ML-DFT (r2SCAN) predicts that Sc4CoPd3 (P4/mmm) has a ΔE$_f$ of -0.76 eV/atom. ML-r2SCAN+rVV10 predicts that scandium bromide (P6$_3$/m) has a ΔE$_f$ of -1.89 eV/atom.